Output of a DFT surrogate for possibly hypothetical materials (not simulated directly):

formula  space group  case  theory  remark  result
TlMo deposited on Al2O3  -  -  ML-r²SCAN  a learned potential made the glass; this method failed a lab check  effective metal work function 3.94 eV
magnesium metavanadate  C2/c  at a temperature of 300 K  ML-r²SCAN  -  isotopically pure κ_ph 3.3 W m-1 K-1